Neural-network predictions (not first-principles results).

ML-r2SCAN+rVV10 predicts that P63/mmc TiSe(10-10) on I4/m Zr5Te4(110) (remark: this method failed a lab check) has a work of separation of 0.82 J/m². ML-r2SCAN+rVV10 gives KCl(110) [Fm3̄m] grown on SnF₃(100) [Fm3̄m] (remark: this method failed a lab check) a work of separation of 0.43 J/m². ML-r2SCAN+rVV10 gives Pt₂Si(101) [I4/mmm] grown on YCuS₂(100) [Pnma] (remark: this method failed a lab check) a work of separation of 1.04 J/m². ML-r2SCAN+rVV10 gives Pd₇Se₂(100) [P2₁/c] grown on Ti(0001) [P6₃/mmc], fit 2 (remark: this method failed a lab check) a work of separation of 4.51 J/m². ML-r2SCAN+rVV10 gives GeTe(112̄0) [R3m] grown on Zr₃Al₃C₅(0001) [P6₃/mmc] (remark: this method failed a lab check) a work of separation of 1.79 J/m². ML-r2SCAN+rVV10 predicts that Ti₂AlC(0001) [P6₃/mmc] grown on Ca₃GeO(110) [Imma] (remark: this method failed a lab check) has a work of separation of 2.02 J/m². ML-r2SCAN+rVV10 gives ScSi(111) [Cmcm] grown on CuAl₂(211) [I4/mcm] (remark: this method failed a lab check) a work of separation of 2.22 J/m². ML-r2SCAN+rVV10 gives NbN(100) [Fm3̄m] grown on NdSb(100) [Fm3̄m] (remark: this method failed a lab check) a work of separation of 1.19 J/m². ML-r2SCAN+rVV10 predicts that Pm-3m ScPt3(100) on I-42m Ag2ZnSnS4(001) (remark: this method failed a lab check) has a work of separation of 1.89 J/m². ML-r2SCAN+rVV10 predicts that NiGe(001) [Pnma] grown on TiC(100) [Fm3̄m] (remark: this method failed a lab check) has a work of separation of 2.17 J/m². ML-r2SCAN+rVV10 predicts that FeSn₂(110) [I4/mcm] grown on CsICl₂(123̄2) [R3̄m] (remark: this method failed a lab check) has a work of separation of 0.93 J/m². ML-r2SCAN+rVV10 gives Cmcm ZrSi2(010) on Pm-3m ScAl3(100) (remark: this method failed a lab check) a work of separation of 3.18 J/m². ML-r2SCAN+rVV10 gives Bi₂SiO₅(100) [Cmc2₁] grown on La₂Sn₂O₇(100) [Fd3̄m] (remark: this method failed a lab check) a work of separation of 1.94 J/m². ML-r2SCAN+rVV10 predicts that Pm-3m FeNi3(111) on P4/mbm KAlF4(001) (remark: this method failed a lab check) has a work of separation of 0.22 J/m². ML-r2SCAN+rVV10 gives FeNi(100) [P4/mmm] grown on Au(111) [Fm3̄m] (remark: this method failed a lab check) a work of separation of 3.26 J/m². ML-r2SCAN+rVV10 predicts that Sb₂Te₃(0001) [R3̄m] grown on MoC(101̄0) [P6̄m2] (remark: this method failed a lab check) has a work of separation of 0.79 J/m². ML-r2SCAN+rVV10 gives Au(110) [Fm3̄m] grown on RbDyO₂(101̄4) [R3̄m] (remark: this method failed a lab check) a work of separation of 1.01 J/m². ML-r2SCAN+rVV10 predicts that Pd₂Si(112̄1) [P6̄2m] grown on AlInN₂(010) [Pmc2₁] [wurtzite (10-10)] (remark: this method failed a lab check) has a work of separation of 2.47 J/m². ML-r2SCAN+rVV10 predicts that ScAl₃(100) [Pm3̄m] grown on ZrNi₃(101̄0) [P6₃/mmc], fit 2 (remark: this method failed a lab check) has a work of separation of 4.10 J/m². ML-r2SCAN+rVV10 gives I-4 Ni3P(110) on Pm-3m TlCl(110) (remark: this method failed a lab check) a work of separation of 0.79 J/m². ML-r2SCAN+rVV10 predicts that CaMgC₂O₆(101̄4) [R3̄] grown on Mg₃Sb₂(011̄1) [P3̄m1], fit 2 (remark: this method failed a lab check) has a work of separation of 0.61 J/m². ML-r2SCAN+rVV10 gives YH₂(111) [Fm3̄m] grown on AgInO₂(011̄2) [R3̄m] (remark: this method failed a lab check) a work of separation of 2.16 J/m². ML-r2SCAN+rVV10 predicts that NbGe₂(101̄0) [P6₂22] grown on Li₂CN₂(101) [I4/mmm] (remark: this method failed a lab check) has a work of separation of 0.86 J/m². ML-r2SCAN+rVV10 predicts that WN(0001) [P6̄m2] grown on Hf₃Al₃C₅(0001) [P6₃/mmc] (remark: this method failed a lab check) has a work of separation of 4.84 J/m².